Estimates, from a fitted model

Columns: ML-estimated band gap [electron-volts]; ML-estimated melting point [kelvin]; ML-estimated modulus of compression [gigapascals]
As<sub>4</sub>Ge<sub>0.15</sub>K<sub>2</sub>Mn<sub>3</sub>Si<sub>0.85</sub>: 0.95 1261 32.6
Li2SrSnSe4: 2.25 1204 32.4
Y<sub>0.796</sub>Sc<sub>0.0597</sub>In<sub>0.1393</sub>Eu<sub>0.005</sub>PO<sub>4</sub> (I4<sub>1</sub>/amd, no. 141): 6.81 1868 135
InN<sub>0.92</sub>Cl<sub>0.08</sub>: 1.42 1604 127
Ca0.33Zn0.67O: 3.90 1869 108
Na<sub>2</sub>Ti<sub>2</sub>NiO<sub>6</sub>: 2.46 1521 112
KAs<sub>2</sub>Br<sub>3</sub>O<sub>13</sub> (Ima2, no. 46): 4.19 611 25.7
Ag0.25Li0.75LaSiS4: 3.23 1313 53
K<sub>2</sub>AgBr<sub>3</sub>: 4.08 751 19.6
Pb<sub>0.83</sub>Cu<sub>0.17</sub>S: 0.85 1052 38.1
Ba<sub>3</sub>Ti<sub>3</sub>PtS<sub>11</sub>: 1.15 1343 40.3
OsGe<sub>2</sub> (osmium digermanide) (Pnnm, no. 58): 0.47 1590 189
Rb<sub>2</sub>In<sub>1.94</sub>Sc<sub>0.06</sub>B<sub>2</sub>O<sub>7</sub> (P321, no. 150): 3.88 1402 70
Ge<sub>0.11</sub>TePb<sub>0.89</sub>: 0.29 1103 40.8
Ga<sub>4</sub>SiSb<sub>2</sub>Te: 0.98 894 59
Ga<sub>2</sub>CuS<sub>2.8</sub>O<sub>0.7</sub>: 2.25 1321 68
ZrSnTe<sub>4</sub>: 0.36 1197 26.7
BiI<sub>0.33</sub>Br<sub>0.67</sub>: 0.16 634 19.3
NaCuHgGeS<sub>4</sub>: 1.74 1031 54
Pr<sub>0.34</sub>Al<sub>0.76</sub>Ga<sub>0.76</sub>In<sub>0.14</sub>O<sub>3</sub>: 4.94 1874 153
Ag2Bi3PO8: 2.78 1075 57
RbNa8(B7O12)3: 4.77 1020 37.8
Ge0.5Sn0.5O2: 3.98 1726 223
Cs<sub>2</sub>Sn<sub>3</sub>Hg<sub>0.8</sub>Mg<sub>0.2</sub>S<sub>8</sub>: 2.49 955 21.7
Nd<sub>1.96</sub>La<sub>0.04</sub>Hf<sub>2</sub>O<sub>7</sub> (Fd-3m, no. 227): 5.04 2597 174
CaMgSO: 4.82 1925 81
Y<sub>3</sub>C<sub>5.94</sub>Si<sub>0.06</sub>N<sub>11</sub>: 4.11 1225 71
AlP<sub>0.3</sub>Sb<sub>0.7</sub>: 1.67 1416 65
RbGaGe2Se6: 2.28 950 23.4
Tl<sub>3</sub>SbSe<sub>3</sub>: 1.26 624 19.2
Y<sub>4</sub>S<sub>3</sub>O<sub>4</sub>: 2.79 1868 104
Y0.8Ca0.2O0.7H1.6: 3.33 1443 76